Estimated by a model fitted to DFT

ML-predicted r2SCAN+rVV10 gives R-3m As(0001) on I4/mmm Pt2Si(100) a work of separation of 1.2 J/m².

ML-predicted r2SCAN+rVV10 gives CsCl-type ThTe(110) with a cubic LaCd(110) overlayer a work of separation of 1.75 J/m².